A fitted model's guesses (not first-principles results):

Q: What does ML-r²SCAN give for V7AlNb6O26 (Cmmm)?
A: The bulk modulus B is 226 GPa.